Estimates for ideal, clean interfaces

{"compound": "FeSn (20-21) deposited on Sr4P2O (110)", "method": "ML-r2SCAN+rVV10", "remark": "this method failed a lab check: work of separation", "work of separation [J/m²]": 0.85}
{"compound": "Ni3Ge (110) deposited on Sr2Ge (100)", "method": "ML-r2SCAN+rVV10", "remark": "this method failed a lab check: work of separation", "work of separation [J/m²]": 2.17}
{"compound": "B6As (10-11) deposited on CaCN2 (01-12)", "method": "ML-r2SCAN+rVV10", "work of separation [J/m²]": 1.15}
{"compound": "FePt (101) deposited on W2C (010)", "method": "ML-r2SCAN+rVV10", "work of separation [J/m²]": 4.37}
{"compound": "ScPd3 (110) deposited on tetragonal GeO2 (101)", "method": "ML-r2SCAN+rVV10", "remark": "this method failed a lab check: work of separation", "work of separation [J/m²]": 2.79}
{"compound": "P21/c Pt5Se4(001) on Pbcn AlTaO4(010)", "method": "ML-r2SCAN+rVV10", "remark": "this method failed a lab check: work of separation", "work of separation [J/m²]": 0.51}
{"compound": "TaRu (101) deposited on HfGe2 (010)", "method": "ML-r2SCAN+rVV10", "work of separation [J/m²]": 3.67}
{"compound": "Im-3m Fe(100) on Im-3m W(100)", "method": "ML-r2SCAN+rVV10", "work of separation [J/m²]": 4.81}
{"compound": "NbRu (111) deposited on SiTe2 (10-10)", "method": "ML-r2SCAN+rVV10", "work of separation [J/m²]": 3.04}
{"compound": "Bi2O2Se (103) deposited on cubic GeTe (110)", "method": "ML-r2SCAN+rVV10", "work of separation [J/m²]": 0.61}
{"compound": "Pd (111) deposited on Sb2Se3 (100)", "method": "ML-r2SCAN+rVV10", "remark": "this method failed a lab check: work of separation", "work of separation [J/m²]": 1.87}
{"compound": "trigonal GeO2 (10-11) deposited on Cs2TeCl6 (100)", "method": "ML-r2SCAN+rVV10", "work of separation [J/m²]": 0.28}
{"compound": "VIr3 (110) deposited on TiO2 (112) [I41/amd]", "method": "ML-r2SCAN+rVV10", "remark": "this method failed a lab check: work of separation", "work of separation [J/m²]": 1.87}
{"compound": "FeAl6 (111) deposited on Nb (100)", "method": "ML-r2SCAN+rVV10", "work of separation [J/m²]": 3.84}
{"compound": "W5Si3 (101) deposited on Mo2C (010)", "method": "ML-r2SCAN+rVV10", "work of separation [J/m²]": 5.5}
{"compound": "Nb3B2 (100) deposited on Ti4O5 (100)", "method": "ML-r2SCAN+rVV10", "work of separation [J/m²]": 3.12}